Neural-network predictions for materials that may not exist (not calculations).

At the ML-r²SCAN+rVV10 level, two-layer Sb2GaS2 (remark: this method failed a lab check) shows an energy per unit area required to separate the layers of 0.300 J/m2. At the ML-r2SCAN level, V4Al2N (I4_1/amd) shows a predicted band gap of 0.00 eV.